Machine-learning estimates, not calculations

Ag in interstitial configuration in charge state +1 in diamond was studied in ML-predicted HSE06, where its migration energy equals 3.97 eV. S on the Si site paired with a Si vacancy in charge state 0 in SiC in P63mc (4H) was studied in surrogate r2SCAN, where its diffusion barrier equals 5.88 eV. Cr atom at an interstitial site [+2] in ZrO2 (tetragonal) was studied in ML-r2SCAN, where its migration barrier equals 2.29 eV. The +2 state of mobile interstitial W in Ga2O3 in C2/m (β-phase) was studied in ML-HSE06, where its kinetic barrier to long-range diffusion equals 1.25 eV. Ge migration by the vacancy mechanism in BN in F-43m (zinc-blende, on B's site, paired with a vacancy of B, charge -2) was studied in ML-predicted HSE06, where its migration barrier equals 3.66 eV. Vacancy-mediated I_O (V_O partner) with charge +1 in wurtzite ZnO was studied in ML-estimated r2SCAN, where its rate-limiting migration barrier equals 2.77 eV. Within surrogate HSE06, substitutional Cu on the In sublattice diffusing with a In vacancy, q = -4 in bixbyite In2O3 is found to have a migration enthalpy of 1.94 eV.